Neither calculated nor measured, every value below is a machine-learned model's estimate of what the named method would find. Some random noise has been added.

According to estimated HSE06, the pairwise binding energy for the first-neighbour pair formed by the V_Si defect and one Cr atom in an interstitial position in SiGe (F-43m) (remark: all defects neutral) equals 3.0 eV.
Entry for a single Sr atom replacing Si and Ru on the Si sublattice side by side in silicon: estimated HSE06 binding energy (drop in energy from two distant neutral defects to one neutral pair) = 2.1 eV.
Estimated HSE06 puts the pairing energy (isolated neutral defects minus neutral pair, positive if bound) for the nearest-neighbour pair of Cu substituting for Si and Br substituting for Si in silicon at about 2.9 eV.
Turning to an interstitial Ru atom held at the vacancy-dopant cluster S2V in Si (Fd-3m), the estimated HSE06 trap binding energy (last interstitial only, all species neutral, positive if trapped) amounts to about 2.46 eV.
For Si (Fd-3m) with one Nb atom in place of a host Si atom sitting right next to a single Ru atom replacing Si, we find the estimated HSE06 pair binding strength (energy by which the neutral pair lies below its separate neutral constituents) to be 2.2 eV.
